Surrogate-model predictions

Calculations on a missing Al atom complexed with substitutional Br on the N site in AlN with ML-estimated HSE06 (remark: shallow levels aren't counted) yield an E(-3/-2) - E_VBM of 5.57 eV.

Calculations on Sc on Ga's site next to interstitial Cu in wurtzite GaN (P63mc) with ML-HSE06 (remark: shallow levels aren't counted) yield an E(-1/+1) - E_VBM of 3.08 eV.

With surrogate HSE06, we obtain for substitutional Ti on the Ga site complexed with substitutional Cd on the Ga site in monoclinic Ga2O3 a binding energy for neutral pair from neutral constituents (energy cost of separating the pair) of 3.22 eV.

Calculations on a Si self-interstitial complexed with substitutional P on the Si site in β-Si3N4 (P63/m, No. 176) with ML-predicted HSE06 (remark: shallow levels aren't counted) yield an E(-2/-1) - E_VBM of 5.16 eV.

Calculations on Re interstitial migration in GaAs (q = 0) with ML-estimated r2SCAN yield a migration barrier of 1.04 eV.

Calculations on Al on Zr's site next to interstitial N in monoclinic ZrO2 (P21/c) with surrogate HSE06 (remark: shallow levels aren't counted) yield an E(-3/-2) - E_VBM of 3.94 eV.

With estimated HSE06, we obtain for substitutional Ti on the Y site complexed with substitutional Nb on the Y site in bixbyite Y2O3 a binding energy for Nb(Y)^{+1} + Ti(Y)^{+1} ⇌ (Nb(Y)–Ti(Y))^{+2} (energy cost of separating the pair) of 0.1 eV.

With surrogate HSE06, we obtain for substitutional Y on the Ce site complexed with substitutional Mo on the Ce site in cubic CeO2 a binding energy for neutral pair from neutral constituents (energy cost of separating the pair) of 2.5 eV.